{"compound": "amorphous Si46As18P8Te28", "method": "ML-r2SCAN", "remark": "a learned potential made the glass", "dielectric constant κ (static)": 13.5}
{"compound": "NiPd2Se4", "space_group": "Fdd2, No. 43", "method": "ML-r2SCAN", "E_form [eV atom⁻¹]": -0.28}
{"compound": "R-3m KLaO2(0001) on R3m CsGeI3(11-20)", "method": "ML-r2SCAN+rVV10 with HSE06 band edges", "valence band offset ΔEv (positive if lower in CsGeI3) [eV]": 0.62}
{"compound": "glassy Al0.45Si0.41La0.14O1.705", "method": "ML-r2SCAN", "remark": "a learned potential made the glass", "estimated band gap (tail states included) [eV]": 4.28}